Surrogate-model predictions

Calculations on carbon substituting for hafnium next to a manganese atom occupying a hafnium site in baddeleyite-type HfO2 with ML-HSE06 (remark: shallow levels aren't counted) yield a location of ε(+1/0) above the valence band edge of 1.33 eV.
With estimated HSE06, we obtain for the Mg-on-Si substitution in the first coordination shell of an interstitial F atom in 4H-SiC (remark: shallow levels aren't counted) a 0/-1 level relative to the VBM of 1 eV.